About these data: all values are estimated by a machine-learned model of the named method and are neither calculated nor measured. Some random noise has been added.

Applied to one Nb atom in an interstitial position at the interface of TaB2 on Si(111) (remark: an idealized interface), ML-estimated r2SCAN gives the interface segregation energy (lowest-energy interface site minus semiconductor bulk site) as about -2.1 eV.
ML-estimated r2SCAN segregation energy (negative when the best interface site is more stable than a site inside the semiconductor) for the P-on-Si substitution placed at the Gd3Si5-on-SiGe(001) interface (remark: an idealized interface): about -2.0 eV.
For the interfacial work of separation of V(110) on Y2O3(110) (bixbyite structure) with N at an areal density of 6.3 nm^-2 where the two meet (remark: this method failed a lab check: a work of adhesion's change between two substrates), ML-estimated r2SCAN+rVV10 yields 1.38 J/m2.
For an extra Pt atom on the monolayer directly beside an extra Mo atom on the monolayer in monolayer MoTe2 (remark: all defects neutral), the defect-pair binding energy at the ML-estimated HSE06 level of theory is 1.0 eV.
What does ML-estimated HSE06 give for the pair binding energy (energy of the isolated neutral defects minus that of the neutral pair) of the 1NN complex of one Al atom in an interstitial position with substitutional Bi on the Si site in SiGe? -0.04 eV.
For a system consisting of Ag(111) on MoB(112) (α-MoB structure) with 8.7e14 S atoms per square centimetre trapped beneath the film (remark: not checked against measurements), the ML-estimated r2SCAN interfacial work of separation is 0.5 J/m².
The short answer is that the ML-estimated HSE06 pair binding energy for the 1NN complex of the Ru_i defect with Sb substituting for Si in SiGe (F-43m) (remark: all defects neutral) is 0.0 eV.
Using ML-estimated HSE06, we find that the complex binding energy (sum of the two neutral formation energies minus that of the neutral pair) for Mo at an interstitial site and vanadium on the Sn sublattice in adjacent positions in the SnO (P4/nmm) lattice is about 0.43 eV.
Here the segregation energy for interstitial Au at the Ge(110) face beneath a layer of WSi2 (remark: an idealized interface) is given by ML-estimated r2SCAN as -2.73 eV.
If you need the defect-pair binding energy for the 1NN complex of Ta at a site normally held by Ga with Sb occupying one As site in zinc-blende GaAs (remark: all defects neutral), ML-estimated HSE06 gives 0.39 eV.
We report the ML-estimated HSE06 interstitial trapping energy for Si (Fd-3m) containing the Hf_i defect attached to a vacancy with four Se on neighbouring lattice sites (remark: all defects neutral) as 1.19 eV.
Turning to Zr3Au on Si(110) with substitutional Mg at the interface (remark: an idealized interface), the ML-estimated r2SCAN segregation energy per dopant atom amounts to -3.0 eV.
ML-estimated r2SCAN+rVV10 | YAlO3(100) (orthorhombic perovskite structure) covered first with an amount of S equivalent to 0.55 ML and then with In(101) (remark: this method failed a lab check: a work of adhesion's change between two substrates) | work of separation (relaxed separated slabs minus the joined interface, per unit area, with the impurity on its preferred side) | 0.92 J/m²
With the ML-estimated r2SCAN functional, the segregation energy (energy change on moving the dopant from inside the semiconductor to its most stable interface site) for Zn substituting for Si at the interface of Si(001) with an overlayer of NbB (relaxed from COD 1511254) (remark: an idealized interface) works out to about -2.44 eV.
For the pair binding strength (energy by which the neutral pair lies below its separate neutral constituents) for interstitial vanadium directly beside the Mo_i defect in silicon, the ML-estimated HSE06 value is 0.68 eV.
In ML-estimated HSE06, the defect-pair binding energy (all species neutral, positive for attraction) associated with Sb on the B sublattice as a nearest neighbour of Sn on the B sublattice in BN (P63/mmc) is 1.5 eV.
